Within ML-DFT-r2SCAN, Zr3CaO (Pm-3m) is found to have an interband ε2 (0.75 eV) of 38.0. HfTi6Cu2GePt5 (P4/nmm) was studied in ML-DFT-r2SCAN, where its absorption of a small sphere in water (400 to 700 nm) equals 13.6 μm²/μm³.